ML-r²SCAN with spin–orbit coupling gives Li₂BiS₄ (I4̄2m) a valence spin splitting of 3.28 meV.
ML-r²SCAN with spin–orbit coupling predicts that Na₂Tl₃InBr₆ (C2/m) has a valence spin splitting of 0.00 meV.